Estimates, from a fitted model

For each compound: ML-estimated volume per atom [Å³ per atom]; ML-estimated melting temperature T_m [K]; ML-estimated incompressibility [gigapascals]
SrSn6S8: 24.8, 1052, 36.1
CuNC₃BrO₃: 16.73, 585, 15.1
CuH₂Ta₂Na₂ICl₂: 18.80, 864, 37.0
orthorhombic BiCd₂SmSe₅ (#36): 26.7, 1192, 47.7
Zn₀.₀₅Hg₀.₉₅Se: 27.9, 1003, 54
tetragonal ErGe₂Os₂ (#139): 17.35, 2143, 164
K₂Fe₀.₉Zn₀.₁CuC₆N₆: 16.02, 742, 38.3
orthorhombic MoNa₂ (#62): 29.2, 754, 18.4
RuNd₃Br₃: 29.7, 1328, 36.8
CdAs₂Cs₁₂Se₁₈O₆F₁₂: 28.2, 665, 14.9
La₃KCs₂I₈: 45.0, 966, 14.7
TaNaB₅O₁₂F: 12.54, 1108, 48.7
TbNaAs₄O₁₂: 13.50, 1273, 72
Ag₂As₂H₂O₇: 12.35, 714, 48.8
monoclinic H₄C₆Cl₂NF (#14): 12.74, 452, 9.4
Mn₂MgSi₂O₇: 11.21, 1582, 125
monoclinic VAs₃S₄F₆ (#11): 18.49, 540, 18.0
Sn₂Li₃Cl₉: 23.8, 549, 18.6
Cd₄TaCa₂Na₅F₂₂: 13.02, 1009, 58
NaAgTa2O6: 12.31, 1724, 158
Bi₂O: 23.1, 810, 70
W₂SrP₂O₁₂: 13.19, 1368, 70
Ca₂Ba₁₃: 60.7, 919, 9.8
H₆Sb₆AuS₁₀NC₂: 19.10, 603, 20.9
CoGa₃Sr: 19.05, 1134, 68
Si₀.₉Ge₀.₁O₂: 12.76, 1374, 45.1
GdKMnSe3: 28.1, 1448, 32.1
Zr₃Se₅: 23.6, 1848, 49.0
SrZn₁₀P₅.₈₅N₀.₁₅: 18.42, 1330, 74
Sc₂S₃O₉: 15.29, 839, 18.1
LaCaCl₅: 25.7, 974, 36.5
Zn₂LiP₃O₁₀: 11.33, 1171, 79